Machine-learning estimates, not calculations

cubic ScPd3(100)/fcc Au(100); estimated r2SCAN+rVV10; work of interfacial separation 4 J/m2